Crystal & Symmetry & Method & Result \\
\hline
LiFeSe$_2$ & I$\bar{4}$2d & ML-r2SCAN+rVV10 & estimated smallest direct gap 1.36 eV \\
AuSn2InP4 & Fmm2 & ML-DFT-r2SCAN & elastic modulus c$_{44}$ 33.9 GPa \\
LiDy$_3$Lu$_6$Mo$_2$O$_{18}$ & P2$_1$/c & ML-r2SCAN+U & vibrational contribution to the free energy at 600 K -67 meV/atom \\
Ca2RhCo3Ga4 & P-4m2 & ML-DFT-r2SCAN & unscreened Drude plasma frequency ħω_p 2.55 eV \\
VNiIrGa$_2$ & I$\bar{4}$m2 & ML-DFT-r2SCAN & interband ε$_2$ at 0.5 eV 47 \\
K$_2$HgSnSe$_4$ & C2 & ML-r2SCAN+rVV10 shifted to the HSE06 gap & photovoltaic efficiency limit of a 0.5 μm film from direct optical transitions 10.4 % \\
PtCoW & P6$_3$/mmc & ML-DFT-r2SCAN & worst-axis ρ$_{0λ}$ 28.8 ×10⁻¹⁶ Ω m² \\
BaPtZrP$_2$ & I$\bar{4}$m2 & ML-DFT-r2SCAN & crystallographic density D$_x$ 7.05 g/cc \\